Calculated results with some random noise added

α-quartz SiO2, nearest-neighbor pair of an O vacancy and substitutional C on the Si sublattice by approximate HSE06 (remark: some electrons of C_Si–v_O(-3) may be the host's own; C_Si–v_O(-3) may not be converged; some electrons of C_Si(-2) may be the host's own; the host may rearrange around C_Si(-2)) => binding energy (positive if they attract) (Fermi level at the conduction band's bottom) 1.75 eV
monoclinic HfO2, single Sr atom replacing Hf with La on the Hf sublattice as its nearest neighbour by approximate HSE06 (remark: the host may rearrange around La_Hf–Sr_Hf(0); the host may rearrange around La_Hf(+2); the host may rearrange around Sr_Hf(+2)) => Fermi-level-dependent binding energy at the host's own trapped hole's level -0.45 eV
rock-salt MgO, Ga on Mg's site next to N on O's site by approximate HSE06 => neutral binding energy 4.79 eV
cubic Y2O3 in Ia-3, Ca on Y's site next to interstitial H by approximate HSE06 => association energy for Ca_Y(-1) + H_i(+1) → Ca_Y–H_i(0) 0.64 eV
baddeleyite (ZrO2), vacancy of O next to interstitial H by approximate HSE06 => fixed-charge binding energy (q = +3) 0.55 eV
hexagonal GeO2, F on O's site next to Si on Ge's site by approximate HSE06 => binding energy (positive if they attract) (Fermi level at the host's own trapped hole's level) 0.07 eV
β-Ga2O3, Li_Ga-N_O complex by approximate HSE06 => fixed-charge binding energy (q = 0) 1.66 eV
w-AlN, interstitial H with interstitial H as its nearest neighbour by approximate HSE06 => pair binding energy at total charge -2 -0.13 eV